A fitted model's guesses for known or invented materials (not simulated directly).

crystal & space group & system & method & remark & result \\
\hline
C$_{7}$Cl$_{3}$Gd$_{2}$N$_{7}$Se$_{2}$ & P2$_{1}$ & - & ML-DFT-r2SCAN & - & average electron effective mass 16.4 m_e \\
amorphous barium germanium oxide (Ba$_{0.79}$Ge$_{0.21}$O$_{1.21}$) & - & - & ML-r2SCAN+rVV10 & a learned potential made the glass & Young's modulus of elasticity 41.4 GPa \\
Mn$_{2}$S$_{8}$Zr$_{3}$ & C2/m & - & ML-HSEsol & - & static relative permittivity 24.0 \\
Ca7Cu3H17 & P31c & - & ML-DFT-r2SCAN & - & shear modulus 32.4 GPa \\
Al$_{27}$NP$_{26}$ & F-43m & - & ML-DFT-HSE06 & - & estimated energy gap 2.07 eV \\
amorphous zirconium titanium bismuth oxide (Ti/(Zr+Ti+Bi) = 0.37, Bi/(Zr+Ti+Bi) = 0.25) & - & - & ML-r2SCAN+rVV10 & a learned potential made the glass & per-atom formation energy -3.03 eV atom⁻¹ \\
Pb$_{5}$Te$_{6}$ & C2/m & - & ML-DFT-r2SCAN & - & formation energy from the elements -0.37 eV atom⁻¹ \\
amorphous Si15As10Se75 & - & - & ML-r2SCAN+D3 & a learned potential made the glass & estimated electronic band gap ignoring tail states 1.87 eV \\
TaIr on diamond(001) & - & - & ML-DFT-r2SCAN & - & interface energy 4.15 J/m² \\
MoO$_{4}$V$_{2}$ & Imma & - & ML-r2SCAN+U & - & estimated energy gap 0.88 eV \\
C$_{9}$In$_{3}$Mo$_{4}$W$_{2}$ & I4/m & - & ML-DFT-r2SCAN & - & estimated energy gap 0.00 eV \\
crystalline Ta3MoN4 on amorphous HfO2 & - & - & ML-DFT-r2SCAN & a learned potential made the glass & unrelaxed W$_{sep}$ 1.33 J/m² \\
C$_{11}$H$_{17}$ClO$_{3}$Mn & P-1 & - & ML-r2SCAN+rVV10 & - & estimated energy gap 2.89 eV \\
Ti2AgSi2 & P4/mbm & (100) surface & ML-DFT-r2SCAN & - & work function Φ 4.00 eV \\
Cd$_{3}$Hg$_{3}$S$_{31}$Se$_{3}$Te$_{3}$Zn$_{32}$ & R3m & - & ML-HSE06 with spin-orbit coupling where it matters, averaged at 300 K, over all directions & - & direction-averaged hole mass from HSE06 0.70 m_e \\
junction between NaTa$_{x}$Nb$_{1-x}$O$_{3}$ (x = 0.75) and LaGa$_{x}$Sc$_{1-x}$O$_{3}$ (x = 0.5) grown on SrTiO$_{3}$(001) & - & - & an ML model of a dielectric-dependent hybrid + spin-orbit coupling & this method failed a lab check & CBO (LaGa$_{0.5}$Sc$_{0.5}$O$_{3}$ relative to NaTa$_{0.75}$Nb$_{0.25}$O$_{3}$) 2.81 eV \\